Predictions of a model fitted to DFT for real and hypothetical materials (not first-principles results).

| crystal | symmetry | case | functional | remark | result |
|---|---|---|---|---|---|
| β-Ga$_{1.25}$Al$_{0.75}$O$_{3}$/β-Ga$_{0.75}$Al$_{1.25}$O$_{3}$, coherently strained to ($\bar{2}$01)-oriented β-AlIn$_{0.25}$Ga$_{0.75}$O$_{3}$ | - | - | an ML model of a dielectric-dependent hybrid+SOC | this method failed a lab check | CBO (β-Al$_{1.25}$Ga$_{0.75}$O$_{3}$ relative to β-Al$_{0.75}$Ga$_{1.25}$O$_{3}$) 0.45 eV |
| orthorhombic Ta$_{2}$Hg$_{3}$B$_{6}$Se$_{6}$S$_{4}$ | Pmmm | - | ML-HSE06 hybrid DFT | - | predicted bandgap 0.23 eV |
| YAgTeS | Pnna | - | ML-HSE06 hybrid DFT | - | predicted bandgap 1.81 eV |
| orthorhombic indium monosulfide | Pnnm | N dopant on a S site (NS), optimal growth conditions for forming the defect | ML-r²SCAN with HSE06 band edges | further charges may be stable | defect formation enthalpy with the Fermi energy at midgap 2.38 eV |
| amorphous Ga63Sn30In7 oxide | - | - | ML-r²SCAN+rVV10 | a learned potential made the glass | formation energy E$_{f}$ -1.89 eV per atom |
| tetragonal praseodymium oxychloride | P4/nmm | - | ML-HSE06 hybrid DFT | - | ε$_{∞}$ 3.90 |
| CeSbTe | P4/nmm | - | ML-HSE06 hybrid DFT | - | predicted bandgap 0.00 eV |
| MoP(10$\bar{1}$0) (P$\bar{6}$m2)/BaAl$_{2}$O$_{4}$(0001) (P6$_{3}$22) junction | - | - | ML-r²SCAN+rVV10 | this method failed a lab check | work of separation W$_{sep}$ 1.04 J/m2 |
| orthorhombic Y$_{2}$Rh$_{3}$Pd$_{3}$ | Pmmm | - | ML-r2SCAN meta-GGA | - | predicted bandgap 0.00 eV |
| YRh$_{5}$/Cd$_{2}$SeTe(001) contact | - | - | ML-r2SCAN meta-GGA | - | areal energy density of the interface -0.40 J/m2 |
| a-Hf$_{27.3}$In$_{7.3}$O$_{65.5}$ | - | - | ML-r²SCAN+rVV10 | a learned potential made the glass | gravimetric density 9.00 g/cm3 |
| monoclinic HoCrO$_{4}$Br | C2/m | - | ML-r²SCANh | without LO-TO splitting | maximum zone-center phonon frequency (no LO-TO splitting) 1002 cm⁻¹ |